Neural-network predictions for known or invented materials

[ML-r2SCAN+rVV10 with HSE06 band edges] monolayer ZrS3 on ZrTe2 (remark: this method failed a lab check): Φ_Bn = 0.36 eV
[ML-r2SCAN+rVV10 with HSE06 band edges] Rh(100) contact to single-layer WSSe (Se side down) (remark: this method failed a lab check): Φ_Bn = 1.11 eV
[ML-r2SCAN+rVV10 with HSE06 band edges] RhTe2 contact to single-layer GaTe (remark: this method failed a lab check): Φ_Bn = 1.07 eV
[ML-r2SCAN+rVV10 with HSE06 band edges] NbS2 contact to single-layer α-In2Se3 (octahedral In down) (remark: this method failed a lab check): Φ_Bn = 0.71 eV
[ML-r2SCAN+rVV10 with HSE06 band edges] graphite contact to single-layer ZrNCl (remark: this method failed a lab check): Φ_Bn = 0.24 eV
[ML-r2SCAN+rVV10 with HSE06 band edges] Bi(01-12) contact to single-layer phosphorene (remark: this method failed a lab check): Φ_Bn = 0.48 eV
[ML-r2SCAN+rVV10 with HSE06 band edges] Co(0001) contact to single-layer WSSe (Se side down) (remark: this method failed a lab check): Φ_Bn = 0.87 eV
[ML-r2SCAN+rVV10 with HSE06 band edges] Y(0001) contact to single-layer SnSe (remark: this method failed a lab check): Φ_Bn = 0.71 eV
[ML-r2SCAN+rVV10 with HSE06 band edges] monolayer ZrS3 on Al(111) (remark: this method failed a lab check): Φ_Bn = 0.08 eV
[ML-r2SCAN+rVV10 with HSE06 band edges] Ru(10-11) contact to single-layer TiS3 (remark: this method failed a lab check): Φ_Bn = 0.03 eV
[ML-r2SCAN+rVV10 with HSE06 band edges] Pt(100) contact to single-layer WSi2N4 (remark: this method failed a lab check): Φ_Bn = 1.91 eV
[ML-r2SCAN+rVV10 with HSE06 band edges] AuAl2(111) contact to single-layer WSe2 (remark: this method failed a lab check): Φ_Bn = 0.73 eV
[ML-r2SCAN+rVV10 with HSE06 band edges] NbSe2 contact to single-layer SnSe2 (remark: this method failed a lab check): Φ_Bn = 0.61 eV
[ML-r2SCAN+rVV10 with HSE06 band edges] VSe2 contact to single-layer PtS2 (remark: this method failed a lab check): Φ_Bn = 0.94 eV
[ML-r2SCAN+rVV10 with HSE06 band edges] NbN(100) contact to single-layer SnSe (remark: this method failed a lab check): Φ_Bn = 0.33 eV
[ML-r2SCAN+rVV10 with HSE06 band edges] VSe2 contact to single-layer h-BN (remark: this method failed a lab check): Φ_Bn = 3.90 eV